However they are worded, all statements below give machine-learned estimates of the named method's results, not calculations or measurements. Some random noise has been added.

For a pair of adjacent defects in monolayer MoSe2 comprising Zn at a site normally held by Mo and the Mo monovacancy, the ML-estimated HSE06 neutral-pair binding energy (positive when the pair is more stable than its separate neutral parts) is 0.7 eV.
The ML-estimated HSE06 functional places the binding energy of the added interstitial for an interstitial Zr atom held at the B4V cluster in germanium (remark: all defects neutral) at about 4.8 eV.
For an interface between Mo2C and Si(110) containing the In_Si substitutional defect (remark: an idealized interface), the interfacial dopant segregation energy at the ML-estimated r2SCAN level of theory is -0.8 eV.
Based on ML-estimated r2SCAN, the segregation energy for the Fe_i defect where Au (fcc) meets Ge(111) (remark: an idealized interface) is estimated at -1.49 eV.
For the Pd(111)/β-silicon nitride-type Si3N4(10-10) stack with F impurities at 1.2e15 cm⁻² between the layers (remark: this method failed its lab check), the ML-estimated r2SCAN+rVV10 relaxed work of adhesion is 1.16 J/m².
Density functional theory with ML-estimated r2SCAN puts the relaxed film-substrate work of separation for W(110) on Mn5Si3-type Ti5Si3(10-10) with S at a dose of 9.2e14 cm^-2 where the two meet (remark: not checked against measurements) at 0.73 J/m2.
At the ML-estimated r2SCAN level, the bulk-to-interface transfer energy (dopant energy at the best interface site minus that in the semiconductor) for an interface between NbIr3 (relaxed from COD 1538111) and Ge(110) containing a single Zn interstitial (remark: an idealized interface) is about -2.67 eV.
We consider the nearest-neighbour configuration of H at a site normally held by O and a single Pd interstitial in In2O3, for which the ML-estimated HSE06 pair binding energy (neutral charge states, negative if unbound) is 2.3 eV.
The entry for C (Fd-3m) containing an interstitial Hf atom and substitutional Sc as nearest neighbours records the ML-estimated HSE06 association energy (energy released on pairing, with all species neutral) as about 6.5 eV.
Q: What is the ML-estimated r2SCAN segregation energy (minimum dopant energy over interface sites minus its energy within the semiconductor) for a substitutional B atom at the buried interface of Ru-covered Ge(111) (remark: an idealized interface)? A: about -0.4 eV.
